# ML estimates for known or invented materials (not simulated directly)

We ran ML-DFT-r2SCAN on YSc3B2Mo2 in Cmme and found that its stiffness matrix element C44 is 50.8 GPa.

When hexagonal CrNdP3 in P6_3/mmc, No. 194 is calculated with ML-DFT-r2SCAN, the stiffness matrix element C44 is 49.8 GPa.

We ran ML-DFT-r2SCAN on orthorhombic MgB12N2 in Imma, No. 74 and found that its stiffness matrix element C44 is 187.6 GPa.

We ran ML-DFT-r2SCAN on Au4AlP10 in R3m and found that its stiffness matrix element C44 is 39.9 GPa.

We ran ML-r2SCAN+U on La4Ca3Se10 in I4/mmm and found that its stiffness matrix element C44 is 12.7 GPa.

When rhombohedral MoVSc2O6 in R3, No. 146 is calculated with ML-r2SCAN+U, the stiffness matrix element C44 is 76.4 GPa.

We ran ML-DFT-r2SCAN on monoclinic RhSr2Ge2 in C2/m, No. 12 and found that its stiffness matrix element C44 is 36.1 GPa.

We ran ML-DFT-r2SCAN on trigonal W4Ta3N9 in P-31m, No. 162 and found that its stiffness matrix element C44 is 190.4 GPa.

When cubic ZnCa in Fm-3m, No. 225 is calculated with ML-r2SCAN+rVV10, the stiffness matrix element C44 is 26.2 GPa.

When triclinic AgCdAl4Mn2O16 in P-1, No. 2 is calculated with ML-r2SCAN+U, the stiffness matrix element C44 is 79.6 GPa.

We ran ML-DFT-r2SCAN on tetragonal RhPdTi4 in P4/mmm, No. 123 and found that its stiffness matrix element C44 is 91.5 GPa.

When cubic BaAs4O12 in Im-3m, No. 229 is calculated with ML-r2SCAN+U, the stiffness matrix element C44 is 109.7 GPa.